Rough figures, taken from calculations and perturbed at random

ZnS (space group F-43m), Br migration by the interstitial mechanism, zinc-blende, charge +1 by approximate r²SCAN -> ΔEm for 3D migration 1.23 eV
molybdenite (molybdenum disulfide) (space group No. 194), vacancy–fluorine defect pair (Va_Mo–F_S) by approximate HSE -> Eb (positive = bound) for neutral pair from neutral constituents 2.63 eV
2H-WSe2 (space group P63/mmc), P on Se's site next to interstitial H by approximate HSE -> Eb (positive = bound) for neutral pair from neutral constituents 3.29 eV
corundum (alumina), zirconium–zirconium defect pair (Zr_Al–Zr_Al) by approximate HSE -> (1-/2-) double acceptor level above the valence band 8.2 eV
Si (space group Fd-3m), Sb migration by the vacancy mechanism, diamond-cubic, on Si's site, paired with a vacancy of Si, charge -1 by approximate r²SCAN -> ΔEm for 3D migration 1.37 eV
m-hafnium oxide, titanium–indium defect pair (Ti_Hf–In_Hf) by approximate HSE -> (2-/3-) triple acceptor level above the valence band 5.47 eV
diamond-cubic Ge (space group Fd-3m), P on Ge's site next to interstitial F by approximate HSE -> Eb (positive = bound) for P_Ge¹⁺ + F_i¹⁻ ⇌ (P_Ge–F_i)⁰ 0.19 eV
wurtzite GaN (space group P63mc), As on N's site next to Be on Ga's site by approximate HSE (remark: As_N–Be_Ga can rearrange into a lower defect) -> (0/1-) acceptor level above the valence band 1.05 eV
monoclinic ZrO2 (space group P21/c), N on O's site next to Nb on Zr's site by approximate HSE -> Eb (positive = bound) for N_O¹⁻ + Nb_Zr¹⁺ ⇌ (N_O–Nb_Zr)⁰ 0.75 eV
alpha-quartz SiO2 (space group P3221), Sn on Si's site next to a vacancy of O by approximate HSE -> Eb (positive = bound) for neutral pair from neutral constituents 1.49 eV
fluorite calcium fluoride, lanthanum incorporated on the calcium sublattice (La_Ca) by approximate HSE (remark: the host may rearrange around La_Ca(-1); the host may rearrange around La_Ca(-2); some electrons of La_Ca(-2) may be the host's own; a lower state of La_Ca(-2) may be missing) -> (1-/2-) double acceptor level above the valence band 9.35 eV
ordered ferroelectric HZO (space group No. 7), S_i migration, charge state +2 by approximate r²SCAN -> migration barrier along [1 0 0] 1.4 eV
boron nitride (space group No. 216), vacancy–magnesium defect pair (Va_B–Mg_B) by approximate HSE (remark: Mg_B–v_B(-4) may not be converged; Mg_B–v_B can rearrange into a lower defect) -> (3-/4-) transition level above the valence band 4.87 eV
rhombohedral lanthanum aluminate, magnesium–calcium defect pair (Mg_Al–Ca_La) by approximate HSE (remark: the host may rearrange around Ca_La–Mg_Al(+2); the host may rearrange around Ca_La–Mg_Al(+1)) -> (2+/1+) double donor level above the valence band 0.27 eV
IGZO (space group No. 10), oxygen–tin defect pair (O_i–Sn_Ga), alloy with ordered site occupancy by approximate HSE (remark: Sn_Ga–O_i(+1) is lower with its parts further apart) -> (1+/1-) transition level above the valence band 2.08 eV
zinc-blende gallium antimonide (space group No. 216), hydrogen–silicon defect pair (H_i–Si_Sb) by approximate HSE -> Eb (positive = bound) for p-type limit, EF = Ev 0.68 eV
AlN (space group P63mc), La migration by the interstitial mechanism, wurtzite, charge +3 by approximate r²SCAN (remark: In r2SCAN a form with the displaced host atom further from the guest, or the host further rearranged, lies up to 1.0 eV below the lowest compact form) -> Em in the (0 0 1) plane 2.15 eV
zircon-type hafnium silicate (space group No. 141), Mn_i migration, charge state +3, unpaired electrons: 4 by approximate HSE -> migration barrier along [0 0 1] 0.51 eV
cubic Y2O3 (space group Ia-3), Hf on Y's site next to a vacancy of O by approximate HSE (remark: at or just beyond a band edge in HSE06) -> (2-/3-) triple acceptor level above the valence band 5.87 eV
Cu2O (space group Pn-3m), Cl on O's site next to Zn on Cu's site by approximate HSE -> (1+/0) donor level above the valence band 0.36 eV
hexagonal La2O3 (space group P-3m1), F on O's site next to Zr on La's site by approximate HSE -> (2+/1+) double donor level below the conduction band 0.28 eV
4H-silicon carbide (space group No. 186), vacancy-assisted diffusion of substitutional sulfur on silicon sites, charge state +1, unpaired electrons: 1 by approximate HSE -> Em in the (0 0 1) plane 6.17 eV
bixbyite indium oxide (space group No. 206), tin–carbon defect pair (Sn_In–C_O) by approximate HSE -> Eb (positive = bound) for neutral pair from neutral constituents 0.57 eV
β-gallium oxide, vacancy–sulfur defect pair (Va_Ga–S_O) by approximate HSE (remark: S_O–v_Ga can rearrange into a lower defect; v_Ga can rearrange into a lower defect) -> Eb (positive = bound) for S_O⁰ + Va_Ga⁰ ⇌ (S_O–Va_Ga)⁰ 3.95 eV
β-silicon nitride, oxygen–oxygen defect pair (O_N–O_N) by approximate HSE (remark: the host may rearrange around O_N–O_N(-2); some electrons of O_N–O_N(-3) may be the host's own) -> (2-/3-) triple acceptor level above the valence band 5.47 eV
rock-salt titanium nitride (space group No. 225), vacancy-assisted diffusion of substitutional molybdenum on titanium sites by approximate r²SCAN (remark: The test that the top is a first-order saddle didn't settle) -> ΔEm for 3D migration 3.87 eV
zinc-blende InP (space group F-43m), Sn on In's site next to a vacancy of In by approximate HSE (remark: Sn_In–v_In(0) can rearrange into a lower defect; Sn_In–v_In can rearrange into a lower defect; v_In can rearrange into a lower defect) -> Eb (positive = bound) for Sn_In¹⁺ + Va_In¹⁻ ⇌ (Sn_In–Va_In)⁰ 0.8 eV
zinc-blende GaAs (space group F-43m), Mg on Ga's site next to Zn on Ga's site by approximate HSE -> Eb (positive = bound) for EF = Ev + Eg/2 -0.18 eV
α-quartz germanium dioxide (space group No. 152), aluminum–aluminum defect pair (Al_Ge–Al_Ge) by approximate HSE -> Eb (positive = bound) for Al_Ge¹⁻ + Al_Ge⁰ ⇌ (Al_Ge–Al_Ge)¹⁻ 0.78 eV
fcc silver (space group No. 225), vacancy-assisted diffusion of substitutional titanium on silver sites by approximate r²SCAN -> ΔEm for 3D migration 1.04 eV
YOF (space group R-3m), P migration by the interstitial mechanism, rhombohedral, charge +5 by approximate r²SCAN (remark: r2SCAN's barrier changed by -0.77 eV from the smaller supercell to the larger, so it may not be converged in the cell's size; In r2SCAN another form that isn't compact lies up to 0.1 eV below the one that the barrier counts from; In r2SCAN the search met a form with two or more host atoms on other elements' sites, 4.0 eV under the path's top; The r2SCAN search in 96 sites also met a path whose top is at only about 1.8 eV; The lowest form's or the saddle's largest moves, in the smaller cell and then in HSE06, add up to over 0.8 Å, so HSE06's value is less sure) -> Em in the (0 0 1) plane 2.52 eV